{"compound": "Ca3Si2GeN6", "space_group": "C2/c, no. 15", "system": "native nitrogen interstitial", "method": "ML-DD-RSH-CAM", "remark": "further charges may be stable", "(−/0) defect level below the bottom of the conduction band [eV]": 2.83}
{"compound": "La3AgGeS7", "space_group": "P63, no. 173", "method": "ML-r2SCAN", "maximum polar-mode LO frequency ω_LO [cm-1]": 422}